Sm$_2$SnSb (R$\bar{3}$m) by ML-DFT-r2SCAN -> intraband plasma frequency 3.4 eV
Tb$_4$IrIn (F$\bar{4}$3m) by ML-DFT-r2SCAN -> intraband plasma frequency 1.3 eV
SrMgIn$_2$ (P4/mmm) by ML-DFT-r2SCAN -> intraband plasma frequency 6.0 eV
YCo$_4$In$_6$ (I$\bar{4}$2m) by ML-DFT-r2SCAN -> intraband plasma frequency 1.3 eV
RuZn (Pnma) by ML-r2SCAN, from the Fermi surface -> mean intraband plasma frequency 3.6 eV
Ba$_2$Pd$_5$As$_3$ (Ibam) by ML-DFT-r2SCAN -> intraband plasma frequency 2.4 eV
PdInSb (Cmce) by ML-DFT-r2SCAN -> intraband plasma frequency 4.5 eV
Ba$_4$SI$_4$ (C2/m) by ML-r2SCAN+rVV10 -> intraband plasma frequency 2.2 eV